Cu2S in P43212, Br on S's site, in the growth that favours it most; ML-r2SCAN with HSE06 band edges (remark: further charges may be stable); midgap formation energy: 1.33 eV